a-AlBSiOx (Al:B:Si = 76:20:4) by ML-r2SCAN+rVV10 (remark: a learned potential made the glass) → Young's modulus 135 GPa
a-Zr-Ca-Y-O-N (cation ratio Zr:Ca:Y = 82:11:7, N/(N+O) = 0.2) by ML-r2SCAN+rVV10 (remark: a learned potential made the glass) → Young's modulus 132 GPa
Ti–La–W–Si amorphous alloy (48 at.% Ti, 31 at.% La, 12 at.% W and 9 at.% Si) by ML-r2SCAN meta-GGA (remark: a learned potential made the glass; the modulus is about 15% above a fully relaxed glass's) → Young's modulus 55 GPa
amorphous Ti46Ta34Sc20 oxide by ML-r2SCAN+rVV10 (remark: a learned potential made the glass) → Young's modulus 112 GPa
Co–Fe–B amorphous alloy (61 at.% Co, 31 at.% Fe and 8 at.% B) by ML-r2SCAN meta-GGA (remark: a learned potential made the glass; the modulus is about 15% above a fully relaxed glass's) → Young's modulus 160 GPa
a-Ge–As–Te (28 at.% Ge, 16 at.% As and 56 at.% Te) by ML-r2SCAN+rVV10 (remark: a learned potential made the glass) → Young's modulus 22.3 GPa
a-Mg-Si-O-N (cation ratio Mg:Si = 85:15, N/(N+O) = 0.8) by ML-r2SCAN+rVV10 (remark: a learned potential made the glass) → Young's modulus 137 GPa
a-AlTeOx (Al:Te = 90:10) by ML-r2SCAN+rVV10 (remark: a learned potential made the glass) → Young's modulus 147 GPa
amorphous zinc magnesium oxide (Mg/(Zn+Mg) = 0.36) by ML-r2SCAN+rVV10 (remark: a learned potential made the glass) → Young's modulus 98 GPa
a-SiCaOx (Si:Ca = 83:17) by ML-r2SCAN+rVV10 (remark: a learned potential made the glass) → Young's modulus 65 GPa
a-In–P–Te (13 at.% In, 14 at.% P and 73 at.% Te) by ML-r2SCAN+rVV10 (remark: a learned potential made the glass) → Young's modulus 21.5 GPa
amorphous Ti24Se21Te28S27 by ML-r2SCAN+rVV10 (remark: a learned potential made the glass) → Young's modulus 28.7 GPa